Estimated by a model fitted to DFT

compound  functional  remark  work of separation W_sep [J/m²]
Pd3Sn(100) on a Hf3AlN(001) substrate  surrogate r2SCAN+rVV10  -  4.59
Th3P4(110) on a rhombohedral GeTe(11-20) substrate  surrogate r2SCAN+rVV10  -  1.04
TiSi(210) on a Sr2Ge(100) substrate  surrogate r2SCAN+rVV10  this method failed a lab check: work of separation  1.14
film of Co(0001) on NiSi2(110)  surrogate r2SCAN+rVV10  this method has passed no lab check, and failed one on pairs that react  4.07